compound  symmetry  theory  result
SrLa$_4$CdGa$_4$O$_{14}$  P2/m, #10  ML-r2SCAN  average linear thermal expansion coefficient at 300 K 10 ppm/K
RuCoB$_2$  P2/c, #13  ML-r2SCAN, quasi-harmonic to first order  average linear CTE at 300 K (r2SCAN) 7 ppm/K
Ba$_5$Sr$_5$Sn$_4$As$_2$  P-1, #2  ML-r2SCAN  average linear thermal expansion coefficient at 300 K 15 ppm/K
Ti$_4$VN$_5$  P6$_3$/mmc, #194  ML-r2SCAN, quasi-harmonic to first order  average linear CTE at 300 K (r2SCAN) 7 ppm/K
PaPuO$_6$  I4/m, #87  ML-r2SCAN, quasi-harmonic to first order  average linear CTE at 300 K (r2SCAN) 6 ppm/K
PdAl$_2$  I4/mmm, #139  ML-r2SCAN, quasi-harmonic to first order  average linear CTE at 300 K (r2SCAN) 12 ppm/K
YZnIn  F-43m  ML-r2SCAN  average linear thermal expansion coefficient at 300 K 13 ppm/K
YNiRu$_2$B  P4/mmm, #123  ML-r2SCAN, quasi-harmonic to first order  average linear CTE at 300 K (r2SCAN) 8 ppm/K